Calculated results with some random noise added

| Compound | Symmetry | System | Theory | Result |
|---|---|---|---|---|
| diamond cubic Si | Fd-3m | Ge on Si's site next to Se on Si's site | approximate hybrid DFT (HSE06) | transition level ε(2+/+) measured from the VBM 0.61 eV |
| o-HfO₂ | Pca2₁, no. 29 | F–Ti defect pair (F_{O}–Ti_{Hf}) | approximate hybrid DFT (HSE06) | transition level ε(+/0) measured from the VBM 3.26 eV |
| h-BN | P63/mmc | N vacancy | approximate hybrid DFT (HSE06) | transition level ε(+/0) measured from the VBM 3.46 eV |
| AlN | - | O–Zr defect pair (O_{N}–Zr_{Al}) | approximate hybrid DFT (HSE06) | transition level ε(+/0) measured from the VBM 4.87 eV |